compound & symmetry & case & theory & ionization potential [eV] \\
\hline
Hf₃Th₂Si₂Pb₆S₂₀ & Pbam & (111) facet & ML-r2SCAN+rVV10 & 5.4 \\
Ti3FeSb3As3O20 & P4/nmm & (001) surface & ML-DFT-r2SCAN & 4.7 \\
InSrTlS₃ & C2/m & (100) facet & ML-DFT-r2SCAN & 5.1 \\
Ga₂Ta₃SI₃Br₈ & C2 & (021) facet & ML-r2SCAN+rVV10 & 5.5 \\
CuYO₂ & P6₃/mmc & (101̄0) facet & ML-DFT-r2SCAN & 4.8 \\
HfLaO₃F & Pc & (100) facet & ML-r2SCAN+rVV10 & 6.2 \\
CsZnMoO₅H & Pnma & (100) facet & ML-r2SCAN+rVV10 & 6.1 \\
V₂Cu₃O₈ & P1̄ & (001) facet & ML-DFT-r2SCAN & 6.9 \\
Mg11V6O26 & P-1 & (010) surface & ML-r2SCAN+U & 7.0 \\
MgBe₅Te₁₈Mo₆Pd₂ & P4̄m2 & (100) facet & ML-r2SCAN+rVV10 & 4.8 \\
PuYTl₂S₄ & P2/m & (100) facet & ML-r2SCAN+rVV10 & 4.0 \\
InCsO₂ & R3̄m & (0001) facet & ML-DFT-r2SCAN & 1.7 \\
NbMgYSrSe₆ & P1̄ & (11̄2) facet & ML-DFT-r2SCAN & 5.7 \\
Al₂SrNaN₃ & P2/c & (010) facet & ML-DFT-r2SCAN & 2.6 \\
AlCdGeAs₃ & Pc & (010) facet & ML-r2SCAN+rVV10 & 5.2 \\
ordered LiSn₀.₅Si₀.₅S₂ & I4̄2m & (103) facet & ML-DFT-r2SCAN & 5.5 \\
InMgLiF₆ & P321 & (011̄2) facet & ML-DFT-r2SCAN & 9.1 \\
GeO & F4̄3m & (100) facet & ML-r2SCAN+U & 5.2 \\
CuCeLaO₄ & P3m1 & (0001) facet & ML-r2SCAN+rVV10 & 5.1 \\
Ag2PdPtO4 & C2/m & (401) surface & ML-DFT-r2SCAN & 5.3 \\
Ca₆BP₄RuO₁₉ & P2₁/c & (110) facet & ML-DFT-r2SCAN & 4.0 \\
Nb₃KO₆ & R3̄ & (0001) facet & ML-r2SCAN+rVV10 & 2.4 \\
LiGe₂P₃ & Cc & (021) facet & ML-DFT-r2SCAN & 5.1 \\
Y₂Ge₃N₆ & C2/m & (110) facet & ML-DFT-r2SCAN & 4.9 \\
Ba3Sr2Zn15O20 & P-1 & (001) surface & ML-DFT-r2SCAN & 4.5 \\
CF₃ & P2₁3 & (100) facet & ML-r2SCAN+rVV10 & 9.4 \\
AlCd₂AgS₄ & I4̄2m & (102) facet & ML-r2SCAN+rVV10 & 6.1 \\
Na4SrP2 & R-3m & (0001) surface & ML-DFT-r2SCAN & 2.7 \\
InAl₂ScO₆ & P1̄ & (2̄12) facet & ML-r2SCAN+rVV10 & 6.9 \\
Ga₂ZnSiN₄ & I4̄2m & (112) facet & ML-DFT-r2SCAN & 5.6 \\
Cu₂CeBa₂Se₅ & C2/m & (312̄) facet & ML-DFT-r2SCAN & 4.4 \\
ordered Rb₁.₅K₀.₅OsO₄ & P3̄m1 & (0001) facet & ML-DFT-r2SCAN & 3.1 \\